Approximate values from a learned model (not first-principles results):

When SrTi3Nb2O10 (Pmm2) is calculated with ML-DFT-r2SCAN, the static ε_r is 37.
We ran ML-r²SCAN and r²SCAN+rVV10 on Fr2Tb6N2Te7 (C2/m, no. 12) and found that its static ε_r is 15.
We ran ML-HSEsol on ordered SnSe0.2S0.8 (P4_3, no. 78) and found that its static ε_r is 66.
When In2Ge2O7 (Fd-3m) is calculated with ML-DFT-r2SCAN, the static ε_r is 21.
We ran ML-DFT-r2SCAN on Sr16ThP2W9O50 (P4/mmm) and found that its static ε_r is 26.
We ran ML-r²SCAN+U, with HSE06's ε∞ on TaCuPO5 (Cm, no. 8) and found that its static ε_r is 12.
When Ag3ReO4Te (P2_12_12_1, no. 19) is calculated with ML-DFT-r2SCAN, the static ε_r is 10.
We ran ML-r²SCAN+U and HSE06 on CoMnPO4 (P-1, no. 2) and found that its static ε_r is 9.
When Ca3Sc2Si3O12 (R3, no. 146) is calculated with ML-r²SCANh, the static ε_r is 11.
When Si2BAsO8 (P-4, no. 81) is calculated with ML-r²SCAN+D4, the static ε_r is 4.7.
When Cr2Ni10Mo4O21 (Pm, no. 6) is calculated with ML-DFT-r2SCAN, the static ε_r is 14.
When Ba3YGa4Au12S16 (P2/m, no. 10) is calculated with ML-r²SCANh, the static ε_r is 11.
When Sr3LaV2Co2O12 (Pnma, no. 62) is calculated with ML-r²SCAN+U and HSE06, the static ε_r is 32.
We ran ML-r²SCAN and HSE06 on Ba7HfGe7O23 (P2_1/c, no. 14) and found that its static ε_r is 12.
When LaBSe3 (P2_1/c, no. 14) is calculated with ML-DFT-r2SCAN, the static ε_r is 15.
When MnScTiO5 (Pbam, no. 55) is calculated with ML-r²SCAN+U, with HSE06's ε∞, the static ε_r is 25.